ScSbTe₃ in Pnma, #62 by ML-HSE06 => estimated band-gap energy 1.21 eV
C₁₁H₉N₃O in P-1, #2 by ML-HSE06 => estimated band-gap energy 3.40 eV
SiGe(110) with a ScPt₃ overlayer by ML-r²SCAN => areal energy density of the interface -0.07 J/m2
monolayer GaS on AuIn2(111) by ML-r2SCAN+rVV10 with HSE06 band edges (remark: this method failed a lab check) => φBn 0.60 eV
BaGe7Se8 in R3m, (11-20) surface by an ML model of the study of adsorption in HSE06+D4 (starting from r2SCAN+rVV10's structures) => HSE06+D4 adsorption energy of sulfur 0.00 eV
ZnGa₂TiN₄ (zinc gallium titanium nitride) in I-42m, #121, (001) surface by ML-r²SCAN => surface formation energy 2.37 J/m2
AlZr on an a-SiO₂ substrate by ML-r²SCAN (remark: a learned potential made the glass; this method failed a lab check) => EWF 3.87 eV
PtSnS (platinum tin sulfide) in P2₁3, #198 by ML-r2SCAN+rVV10 => mean κ_lat at 300 K with no phonon–isotope scattering (r2SCAN phonon BTE) 15.8 W/mK
CuGeAsTe (001) surface in I2₁2₁2₁, #24 by ML-r2SCAN+rVV10 => WF 4.82 eV
CaCrRuO6 in P312 by ML-r²SCAN => conduction-band effective mass 4.3 m₀
Mg4SiSn in P-62c by ML-r²SCAN => electron-phonon resistivity at 300 K 58 micro-ohm cm
amorphous Si90Al10 oxynitride with 19% N by ML-HSE06 (remark: a learned potential made the glass) => estimated Eg including tail states 5.09 eV
NaTaO₃(120)/Cr(110) interface by ML-r2SCAN+rVV10 (remark: this method failed a lab check) => work of interfacial separation per unit area 1.66 J/m2
TiSe₂(0001) on a Sr₂TiO₄(001) substrate by ML-r2SCAN+rVV10 (remark: this method failed a lab check) => interface separation energy 0.45 J/m2
InAs/Hg0.3125Zn0.6875Se on GaSb(001) by ML-HSE06 with spin–orbit coupling (remark: this method failed a lab check) => ΔEv (InAs relative to Hg₀.₃₁₂₅Zn₀.₆₈₇₅Se) 0.33 eV
Al(100)/ML MoSSe (Se side down) contact by ML-r2SCAN+rVV10 => energy per unit area to separate the interface into unrelaxed slabs 0.41 J/m2
AlN(000-1) with a C₄₉-TiSi₂ overlayer by ML-r²SCAN => areal energy density of the interface 2.11 J/m2
Li₂VHO₂ in P2₁/m, #11 by ML-r²SCAN => conduction-band effective mass 3.9 m₀
intermetallic TiV₂Ru in Immm, #71, paired Ti-on-V and V-on-Ti antisites, charge: 0 by ML-r²SCAN => site-exchange energy for two neighboring atoms 0.32 eV
intermetallic Y₂AlGa₅Ir₃ in I-42m, #121 by ML-r²SCAN => bulk modulus B 133 GPa
NaAs₄O₆Br (031) surface in Pnma, #62, from the bulk band edges by ML-HSE06 => ionization potential (IP) 6.73 eV
Ag₂ZnIn₂S₅ (silver zinc indium sulfide) in Cm, #8, Hf at the Zn position (Hf_Zn) by ML-r2SCAN with HSE06 band edges (remark: further charges may be stable) => ε(+/0) − Ev 1.16 eV
MoAl₄C₃ (molybdenum aluminum carbide) in R3m, #160 by ML-r²SCAN => shear modulus G 94 GPa
FrCs₇Re₄Cl₂₀F₄ in P-1, #2 by ML-r2SCAN+rVV10 => formation energy per atom -1.85 eV/atom
Co3Cd on amorphous SiO2 by ML-r²SCAN (remark: a learned potential made the glass) => work per unit area to separate the interface without relaxation 0.33 J/m2
intermetallic NdCo₂Al (110) surface in Fm-3m, #225 by ML-r²SCAN => surface formation energy 0.93 J/m2
face-centered cubic palladium, As as a dilute alloying solute by ML-r²SCAN => E_sol relative to the pure solute element -0.95 eV
Gd₂TeO₆ in P2₁/c, #14, absolute temperature 300 K by ML-r2SCAN+U => monoisotopic lattice thermal conductivity 3.9 W/mK
Zn3Mo2O9 in P21/m, interstitial H by an ML model of the study of a defect (r2SCAN, against HSE06's band edges) (remark: further charges may be stable) => defect formation energy E_f (EF at midgap, most favorable chemical potentials) 0.54 eV
WSi₂(101)/Be(0001) interface by ML-r2SCAN+rVV10 (remark: this method failed a lab check) => work of interfacial separation per unit area 2.84 J/m2
ScOs₂As (scandium osmium arsenide) in Fm-3m, #225, (210) surface by ML-r²SCAN => surface formation energy 1.47 J/m2
BeSb2S4 in C2/m, neutral Sb vacancy, Sb-rich by ML-r2SCAN+rVV10 => defect formation energy 2.32 eV